Properties predicted by machine learning for possibly hypothetical materials.

With ML-r²SCAN, we obtain for the (1 1 0) face of CsGeS3 [No. 14] a γ_surf of 0.1 J/m2.
With ML-r2SCAN+rVV10 with HSE06 band edges, we obtain for thallium (0001) on top of beryllium aluminate (100) an n-type Schottky barrier height of 4.8 eV.
Calculations on Rb3SiTe3 [C2/m] with ML-HSE06 yield an estimated band-gap energy of 2.6 eV.
Calculations on La2CdHgP2Se2 [P-1] with ML-r2SCAN+rVV10 yield an enthalpy of formation of -1.3 eV atom⁻¹.